| Crystal | Space group | System | Theory | Remark | Result |
|---|---|---|---|---|---|
| Ga5Ru6Cr | Ibam, #72 | - | ML-DFT-r2SCAN | - | plasma energy ħω_p 3.43 eV |
| a-Ag52Sb48 (at.%) | - | - | ML-DFT-r2SCAN | a learned potential made the glass | static relative permittivity 27.9 |
| Ba3Cu on a-ZrO2 | - | - | ML-DFT-r2SCAN | a learned potential made the glass; this method failed a lab check | effective work function 3.54 eV |
| Y4Ti3O12 | P1 | - | ML-DFT-r2SCAN | - | predicted E_gap 3.42 eV |
| Ta3Nb6Ti | P21/m, #11 | - | ML-DFT-r2SCAN | - | bulk elastic modulus 172 GPa |
| NiZn/3C-SiC (001) | - | - | ML-r²SCAN with HSE06 band edges | this method failed a lab check | φBn 0.64 eV |
| In2TiZr3Mg4O15 | P21, #4 | - | ML-DFT-r2SCAN | - | predicted E_gap 3.74 eV |
| Sc3GeS2 | I4/mmm | - | ML-DFT-r2SCAN | - | bulk elastic modulus 94 GPa |
| Zn6Te3SeS2 | C2, #5 | Te-on-Zn antisite (TeZn) | ML-DFT-HSE06 | further charges may be stable | charge-state transition level (1+/0) referenced to the VBM 0.71 eV |
| Ca3BN3 (110) (P4/mmm)/MgF2 (101) (P42/mnm) heterojunction, fit 2 | - | - | ML-r²SCAN+rVV10 with HSE06 band edges | - | valence band discontinuity ΔEv (positive if higher in Ca3BN3) 6.52 eV |
| ZrGe2N4 | Pbcn, #60 | - | ML-DFT-r2SCAN | - | predicted E_gap 2.12 eV |
| In6Se7 | P21/m, #11 | substitutional As on the Se site (AsSe), under the most favorable growth conditions for the defect | ML-r²SCAN+rVV10 with HSE06 band edges | further charges may be stable | defect formation enthalpy with the Fermi energy at midgap 0.40 eV |
| Co3Ba2O8 | R-3m, #166 | - | ML-r²SCANh | without LO-TO splitting | highest optical phonon frequency at Γ 655 cm^-1 |
| CrMgBaF7 | P21/c, #14 | - | ML-r²SCAN+U | - | effective mass of holes 40 m₀ |
| KIn2BiBr8 | P2/m | - | ML-r²SCAN+rVV10 | - | CBM effective mass 1.04 m₀ |
| Na2Nb4O7(SO3)4 | P-1 | - | ML-DFT-r2SCAN | - | effective mass of holes 5.9 m₀ |